Estimates, from a fitted model

Columns: ML-estimated melting point [kelvin]; ML-estimated bulk modulus [gigapascals]
Fe4 Mo8 Pr1: 1800 198
Al1 K1 Se2: 1100 21.9
Co2 Ni9: 1700 188
Ge2 H2 O3: 500 17.7
Rh4 Yb3: 1600 133
K2 O3 Se1: 940 24.7
Eu2 Sn1: 1500 31.0
LaN2 (P-3m1): 1700 122